Surrogate-model predictions

Q: What does estimated r²SCAN+rVV10 give for MgV$_2$O$_6$ (10$\bar{1}$)/KAuO$_2$ (011)?
A: The work of interfacial separation is 0.64 J/m2.

Task: estimate the estimated r²SCAN+rVV10 result for MgGeN$_2$ (100)/Cu$_2$MgSiSe$_4$ (110).
Answer: work of interfacial separation 0.8 J/m2

Q: What does estimated r²SCAN+rVV10 give for BaSnO$_3$ (110)/AlWO$_4$ (20$\bar{1}$)?
A: The work of interfacial separation is 0.8 J/m2.

Task: estimate the estimated r²SCAN+rVV10 result for CuAl (001)/Na (100).
Answer: work of interfacial separation 1.44 J/m2

Q: What does estimated r²SCAN+rVV10 give for Er (0001)/Ba$_3$SiO$_5$ (001) (remark: this method failed a lab check: work of separation)?
A: The work of interfacial separation is 1.27 J/m2.

Q: What does estimated r²SCAN+rVV10 give for the Ni (001)/bismite-structured Bi$_2$O$_3$ (010) interface (remark: this method failed a lab check: a work of adhesion's change between two substrates)?
A: The work of separation (WoS) is 1.34 J/m2.

Q: What does estimated r²SCAN+rVV10 give for ScAs (100)/Zr$_5$Te$_4$ (110)?
A: The work of interfacial separation is 1.05 J/m2.

Task: estimate the estimated r²SCAN+rVV10 result for LiPb (10$\bar{1}$1)/SrF$_2$ (111) (remark: this method failed a lab check: work of separation).
Answer: work of interfacial separation 0.72 J/m2

Q: What does estimated r²SCAN+rVV10 give for Pb$_3$O$_4$ (100)/MgGeN$_2$ (100)?
A: The work of interfacial separation is 1.62 J/m2.

Q: What does estimated r²SCAN+rVV10 give for R-3m Bi(0001) on R-3c InF3(01-12) (remark: this method failed a lab check: work of separation)?
A: The work of interfacial separation is 0.46 J/m2.

Q: What does estimated r²SCAN+rVV10 give for Fddd RuAl2(001) on P42/mnm MgF2(100)?
A: The work of interfacial separation is 0.42 J/m2.

Task: estimate the estimated r²SCAN+rVV10 result for AgBr (100)/BaHCl (001).
Answer: work of interfacial separation 0.36 J/m2

Task: estimate the estimated r²SCAN+rVV10 result for P-3m1 Ti2O(01-11) on P-3m1 CaMg2Bi2(10-11) (remark: this method failed a lab check: work of separation).
Answer: work of interfacial separation 1.2 J/m2

Task: estimate the estimated r²SCAN+rVV10 result for P-3m1 Co2AlSi2(0001) on R-3c Al6Ge5(11-20) (remark: this method failed a lab check: work of separation).
Answer: work of interfacial separation 2.43 J/m2

Task: estimate the estimated r²SCAN+rVV10 result for VB$_2$ (10$\bar{1}$1)/body-centered cubic W (110).
Answer: work of interfacial separation 4.7 J/m2

Q: What does estimated r²SCAN+rVV10 give for F-43m AlSb(110) on P63/mmc AgCoO2(10-10)?
A: The work of interfacial separation is 1.4 J/m2.

Q: What does estimated r²SCAN+rVV10 give for RuAl (110)/NdMg$_2$ (100)?
A: The work of interfacial separation is 3 J/m2.

Q: What does estimated r²SCAN+rVV10 give for C2/c Cu6Sn5(110) on Cmcm Hf3AlN(001)?
A: The work of interfacial separation is 2.66 J/m2.

Task: estimate the estimated r²SCAN+rVV10 result for Pm-3m MgAg(110) on P-62m Pd2Ge(10-10).
Answer: work of interfacial separation 2.44 J/m2

Q: What does estimated r²SCAN+rVV10 give for hexagonal Si$_3$N$_4$ (0001)/Xe (111)?
A: The work of interfacial separation is 0.27 J/m2.

Q: What does estimated r²SCAN+rVV10 give for CaHI (001)/SiC$_2$N$_4$ (100)?
A: The work of interfacial separation is 0.38 J/m2.

Q: What does estimated r²SCAN+rVV10 give for Pd$_4$Se (001)/HfGe$_2$ (010)?
A: The work of interfacial separation is 3.88 J/m2.

Q: What does estimated r²SCAN+rVV10 give for BiInO$_3$ (110)/Sr$_2$Sn (001)?
A: The work of interfacial separation is 1.71 J/m2.

Q: What does estimated r²SCAN+rVV10 give for Ni$_3$N (0001)/SrPd$_2$ (111)?
A: The work of interfacial separation is 2.48 J/m2.